Predictions of a model fitted to DFT for possibly hypothetical materials (not calculations):

Within ML-r2SCAN, GdGa2O4I (space group No. 123) (calculated at 300 K) is found to have an isotopically pure lattice thermal conductivity of 6.3 W/(m K). The (10-11) face of HgTa4S8 (space group No. 194) was studied in ML-r2SCAN, where its surface energy equals 0.59 J/m². KGaW7Si13N28 (space group R3) (temperature: 300) was studied in ML-r2SCAN, where its mean lattice thermal conductivity with one isotope of each element at 300 K by the Boltzmann equation in r2SCAN equals 74 W/(m K). ZrFe3NiO6 (space group R3m) was studied in ML-r2SCAN+U, where its hole mass equals 14.0 m_e.